Estimates for ideal, clean interfaces

Calculations on orthorhombic SrSn(010) on top of fcc Ag(100) with ML-estimated r2SCAN+rVV10 yield an ideal work of separation of 1.2 J m-2.

Calculations on fcc Ag(111) on top of cubic MgAl2O4(111) with ML-estimated r2SCAN+rVV10 (remark: this method failed a lab check: work of separation) yield an ideal work of separation of 1.7 J m-2.

Calculations on cubic Ge(110) on top of orthorhombic ZrGeTe4(010) with ML-estimated r2SCAN+rVV10 yield an ideal work of separation of 0.6 J m-2.

Calculations on hexagonal GaS(0001) on top of cubic K2SnCl6(111) with ML-estimated r2SCAN+rVV10 yield an ideal work of separation of 0.2 J m-2.